Predictions of a model fitted to DFT for possibly hypothetical materials (not calculations)

When the N vacancy in In2C3N6 (No. 193) is calculated with ML-r2SCAN with HSE06 band edges (remark: further charges may be stable), the (1+/0) donor level above the valence band is 2.78 eV.
We ran ML-r2SCAN+rVV10 with HSE06 band edges on pyrochlore Gd2Sn2O7(110) on cubic GeTe(110) (remark: 4f levels left out) and found that its valence-band edge of Gd2Sn2O7 above that of GeTe is -3.48 eV.
When AlAs/In0.75Ga0.25As0.875Sb0.125 on GaSb(001) is calculated with ML-HSE06+SOC (remark: this method failed a lab check), the valence-band edge of AlAs above that of In0.75Ga0.25As0.875Sb0.125 is -0.35 eV.
We ran ML-r²SCAN on Hf2Ni on Si(110), with segregated Te and found that its interface energy is 0.14 J m-2.
We ran ML-r2SCAN, quasi-harmonic to first order on Rh2PdIrZn6 (No. 6) and found that its mean linear thermal expansion coefficient at room temperature from r2SCAN is 11.9 ×10⁻⁶ K⁻¹.
When the (112) surface of Zn3Sn3P4 (P-4m2) is calculated with ML-r2SCAN+rVV10, the workfunction is 4.68 eV.
When NpK4F10 (No. 87) is calculated with ML-r²SCAN, the rigidity modulus is 13.1 GPa.
We ran ML-HSE06+SOC on the In0.8125Al0.1875Sb–In0.0625Ga0.9375As0.4375Sb0.5625 heterointerface, pseudomorphic on GaSb(001) (remark: this method failed a lab check) and found that its conduction-band edge of In0.0625Ga0.9375As0.4375Sb0.5625 above that of In0.8125Al0.1875Sb is -0.50 eV.
When Pm-3m CsCl(110) on P4/mmm TiAlN2(001) [rock salt (100)] is calculated with ML-r2SCAN+rVV10 (remark: this method failed a lab check), the work of separation is 0.52 J m-2.
When monolayer GeS on Sn(101) is calculated with ML-r2SCAN+rVV10, the unrelaxed W_sep is 0.46 J m-2.
When the dilute limit of Mo doping in Ge (No. 141) is calculated with ML-r²SCAN, the solution energy relative to the elemental solute is 1.41 eV.
When BePd on GaN(0001) is calculated with ML-r2SCAN with HSE06 band edges (remark: this method failed a lab check), the n-type barrier height is 0.86 eV.
We ran ML-RPBE on the (01-12) Hf6NaN2 surface (No. 164) and found that its H adsorption energy (RPBE) is -1.02 eV.
When the (100) surface of Rb3NdZr2TiP2O14 (P21/m) is calculated with ML-r²SCAN (remark: 4f levels left out), the VBM depth below vacuum is 4.39 eV.
When ZnLiY4 (No. 123) is calculated with ML-r²SCAN, the ΔHf is -0.10 eV/atom.
We ran ML-G0W0 with spin-orbit coupling on ordered CaZn2Te1.5S1.5 (No. 34) and found that its estimated band gap Eg is 2.86 eV.